At the ML model of the study of adsorption in HSE06 (starting from r2SCAN's structures) level, VTiSiO5(10-1) in C2/c shows an adsorption energy of H by HSE06 of -0.31 eV.